Machine-learning estimates, not calculations

Crystal & Space group & System & Method & Result \\
\hline
alpha-quartz SiO2 & P3221 & interstitial K atom next to an extra C atom between lattice sites & ML-predicted HSE06 & binding energy (positive if they attract) (C_i(0) + K_i(+1) → C_i–K_i(+1)) 0.68 eV \\
bulk 2H-WSe2 & - & F replacing a Se atom paired with Zr on the W site & ML-estimated HSE06 & neutral-state association energy 2.11 eV \\